The following values are all machine-learning estimates of the named functional's results, rather than calculations or measurements. Some random noise has been added.

For the Ga/Si(111) heterointerface hosting N at a site normally held by Si (remark: an idealized interface), we find the ML-r²SCAN energy of segregation (dopant at the optimal interface site minus dopant in the semiconductor) to be -1.4 eV.
Using ML-HSE, we find that the binding energy of the complex (neutral defects, energy released on pairing) for interstitial Pt adjacent to interstitial Cu (Pt$_\text{i}$–Cu$_\text{i}$) in diamond-cubic Ge is about 1.1 eV.
Q: What is the ML-HSE pairing energy (neutral pair from neutral constituents, positive if bound) for the complex formed by an interstitial sulfur atom and an interstitial vanadium atom in monoclinic zirconium dioxide (P21/c)? A: 4.6 eV.
We report the ML-HSE E_b for neutral pair from neutral constituents (energy cost of separating the pair) for Mg on Si's site next to Ti on Si's site in 3C-SiC (F-43m) as 0.4 eV.
At the ML-HSE level, the E_bind for neutral pair from neutral constituents (positive means attraction) for Br on O's site next to interstitial Pd in ZrSiO4 (I41/amd) is 0.7 eV.
Here the relaxed separation energy per unit area for In(101) bonded to wurtzite-structured ZnO(11-20) with an amount of C equivalent to 3/4 ML in between (remark: not checked against measurements) is given by ML-r²SCAN as 0.1 J m-2.
Here the binding energy (positive if they attract) (between neutral defects) for the Ag-Cr pair (Ag_Ge–Cr_i) in diamond-cubic germanium (Fd-3m) is given by ML-HSE as about 1.7 eV.
With the ML-r²SCAN functional, the segregation energy (negative when the best interface site is more stable than a site inside the semiconductor) for the Zr_i defect at the Hf4CuSi4 (relaxed from COD 7213544)/Si(100) interface (remark: an idealized interface) works out to -2.9 eV.
If ML-HSE is used for a single W interstitial trapped by a vacancy decorated with four Sb on adjacent substitutional sites in diamond-cubic germanium (Fd-3m, No. 227), the resulting interstitial binding energy (relative to the existing neutral cluster and a distant neutral interstitial, positive if bound) is 1.56 eV.
Here the E_bind (neutral defects, isolated defects minus complex) for Hf_Ge–Fe_i in diamond-cubic Ge (Fd-3m, No. 227) is given by ML-HSE as 1.03 eV.
For the incremental interstitial binding energy of the vacancy-centred Al2V cluster in diamond-cubic Ge (Fd-3m) after capturing Ta at an interstitial site (remark: all defects neutral), ML-HSE yields 2.21 eV.
Our ML-r²SCAN estimate of the relaxed separation energy per unit area for the Al3Sc(111)-on-FeB-structured TiSi(001) interface carrying 13.5 C atoms per square nanometre (remark: not checked against measurements) is about 1.7 J m-2.
